Estimates for ideal, clean interfaces

With ML-predicted r2SCAN+rVV10, we obtain for Fd-3m YPt2(110) on Cmcm CaPtO3(110) (remark: this method failed a lab check: work of separation) a work of separation of 4.63 J m⁻². Calculations on tetragonal Sr2ZnN2(110) with a cubic LaPb3(110) overlayer with ML-predicted r2SCAN+rVV10 (remark: this method failed a lab check: work of separation) yield a work of separation of 1.12 J m⁻². Calculations on tetragonal AlInP2(100) [zincblende (110)] with a tetragonal Ba2ZrO4(001) overlayer with ML-predicted r2SCAN+rVV10 yield a work of separation of 0.83 J m⁻². Calculations on cubic CdSe(110) with a tetragonal CuInS2(101) overlayer with ML-predicted r2SCAN+rVV10 yield a work of separation of 0.71 J m⁻².